Compound; Space group; Functional; Electron DOS effective mass [mₑ]
V2DyNaS7; R-3m; ML-r2SCAN+U; 4.3
C24H16CuF6O4; P-1; ML-r2SCAN+rVV10; 11.1